These calculated values have been blurred a little, so none is exact.

Estimated VBO (Si0.34375Ge0.65625 relative to Si0.75Ge0.25) for the junction between Si1−xGex (x = 0.65625) and Si1−xGex (x = 0.25), pseudomorphic on Si0.75Ge0.25(001) (approximate HSE06 + spin-orbit coupling): 0.13 eV.
Approximate HSE06 + spin-orbit coupling VBO (In0.5625Al0.0625Ga0.375P relative to Al0.8125Ga0.1875As) for In0.5625Al0.0625Ga0.375P/Al0.8125Ga0.1875As on Al0.125Ga0.875As(001): 0.1 eV.
Modelling the junction between AlP and Al0.5Ga0.5As0.5P0.5, pseudomorphic on GaP(001) with approximate HSE06 + spin-orbit coupling, one finds that the VBO (AlP relative to Al0.5Ga0.5As0.5P0.5) is about -0.3 eV.
[approximate HSE06 + spin-orbit coupling] The VBO (Al0.8125Ga0.1875N relative to Al0.3125Ga0.6875N) for Al0.8125Ga0.1875N/Al0.3125Ga0.6875N on AlN(0001) (remark: this method failed a lab check: barrier for holes) is about -0.58 eV.
For the junction between β-(AlxGa1−x)2O3 (x = 0.375) and β-AlInxGa1−xO3 (x = 0.25), pseudomorphic on β-Ga2O3(−201) (remark: this method failed a lab check: barrier for holes), approximate dielectric-dependent hybrid + spin-orbit coupling gives the VBO (β-Al0.75Ga1.25O3 relative to β-AlIn0.25Ga0.75O3) as about -0.12 eV.
Approximate HSE06 + spin-orbit coupling puts the VBO (Al0.625Ga0.375As relative to Al0.9375Ga0.0625As) for the junction between AlxGa1−xAs (x = 0.625) and AlxGa1−xAs (x = 0.9375), pseudomorphic on GaAs(001) at about 0.1 eV.
For the VBO (KTa0.5Nb0.5O3 relative to SrSnO3) of the junction between KTaxNb1−xO3 (x = 0.5) and SrSnO3, pseudomorphic on SrSnO3(001), approximate dielectric-dependent hybrid + spin-orbit coupling yields 0.6 eV.
In the case of InP/In0.1875Ga0.8125As0.5Sb0.5 on InP(001), the VBO (InP relative to In0.1875Ga0.8125As0.5Sb0.5) from approximate HSE06 + spin-orbit coupling is -0.88 eV.
Estimated VBO (In0.875Ga0.125As relative to In0.8125Ga0.1875As0.75Sb0.25) for the junction between InxGa1−xAs (x = 0.875) and In0.8125Ga0.1875As0.75Sb0.25, pseudomorphic on GaSb(001) (approximate HSE06 + spin-orbit coupling): -0.2 eV.
Approximate HSE06 + spin-orbit coupling predicts the VBO (In0.9375Al0.0625As0.4375P0.5625 relative to In0.5Al0.5As0.5Sb0.5) for the junction between In0.9375Al0.0625As0.4375P0.5625 and In0.5Al0.5As0.5Sb0.5, pseudomorphic on GaAs0.125Sb0.875(001) to be -0.2 eV.
[approximate HSE06 + spin-orbit coupling] The VBO (In0.4375Ga0.5625P relative to Al0.3125Ga0.6875As) for In0.4375Ga0.5625P/Al0.3125Ga0.6875As on GaAs(001) is about -0.35 eV.
In approximate HSE06 + spin-orbit coupling, the VBO (Al0.375Ga0.625N relative to Al0.5Ga0.5N) associated with the junction between AlxGa1−xN (x = 0.375) and AlxGa1−xN (x = 0.5), pseudomorphic on AlN(0001) (remark: this method failed a lab check: barrier for holes) is 0.2 eV.
System: In0.6875Ga0.3125P/MgS0.5625Se0.375Te0.0625 on In0.6875Ga0.3125P(110); functional: approximate HSE06 + spin-orbit coupling; VBO (In0.6875Ga0.3125P relative to MgS0.5625Se0.375Te0.0625): about 1.05 eV.
Within approximate HSE06 + spin-orbit coupling, the VBO (In0.9375Ga0.0625As relative to AlSb) for In0.9375Ga0.0625As/AlSb on InAs(110) comes to -0.4 eV.
The value we adopt for the approximate HSE06 + spin-orbit coupling VBO (GaAs0.875P0.125 relative to AlAs0.75P0.25) of GaAs0.875P0.125/AlAs0.75P0.25 on GaAs0.875P0.125(001) is 0.6 eV.
At the approximate HSE06 + spin-orbit coupling level, the VBO (Cd0.4375Mg0.5625S0.875Se0.125 relative to Cd0.4375Mg0.5625S) for the junction between Cd0.4375Mg0.5625S0.875Se0.125 and CdxMg1−xS (x = 0.4375), pseudomorphic on GaAs(001) is 0.03 eV.
With approximate HSE06 + spin-orbit coupling, the VBO (GaSb relative to In0.625Ga0.375As0.5Sb0.5) for GaSb/In0.625Ga0.375As0.5Sb0.5 on GaSb(001) is 0.25 eV.
The short answer is that the approximate dielectric-dependent hybrid + spin-orbit coupling VBO (SrTiO3 relative to PbSnO3) for SrTiO3/PbSnO3 on KTaO3(001) is -0.20 eV.
